Estimated by a model fitted to DFT

According to surrogate HSE06, interstitial Li beside Ge in place of one C atom in diamond (remark: shallow levels aren't counted) has a location of ε(0/-1) above the valence band edge of 4.25 eV.